Estimates from a network trained on simulations for known or invented materials.

orthorhombic AlAu2 (100) surface (Immm, #71)
functional: ML-r2SCAN meta-GGA
work function: 4.74 eV

tetragonal YRhSi3 (110) surface (I4mm, #107)
functional: ML-DFT (PBEsol)
work function: 4.22 eV

Mg5Pd4Zn (P4/mmm), (114) surface
functional: ML-r2SCAN meta-GGA
work function: 3.94 eV

cubic LaMgAg2 (110) surface (Fm-3m, #225)
functional: ML-r2SCAN meta-GGA
work function: 3.08 eV

tetragonal Co3Al (103) surface (P4/mmm, #123)
functional: ML-r2SCAN meta-GGA
work function: 4.74 eV

orthorhombic W4In2C (011) surface (Pbam, #55)
functional: ML-r2SCAN meta-GGA
work function: 4.30 eV

ScSi3 (Pm-3m), (211) surface
functional: ML-r²SCAN+rVV10
work function: 4.14 eV

trigonal Sc2Zr3C4 (01-12) surface (P-3m1, #164)
functional: ML-r2SCAN meta-GGA
work function: 3.41 eV

orthorhombic Pr4Hf3N7 (111) surface (Pmmm, #47)
functional: ML-r2SCAN meta-GGA
work function: 2.34 eV

Sc4TeN5 (I4/mmm), (110) surface
functional: ML-r2SCAN meta-GGA
work function: 3.86 eV

SmPtSi (P63/mmc), (0001) surface
functional: ML-r2SCAN meta-GGA
work function: 2.05 eV

rhombohedral Sc6AuPb2 (01-12) surface (R-3m, #166)
functional: ML-r2SCAN meta-GGA
work function: 3.42 eV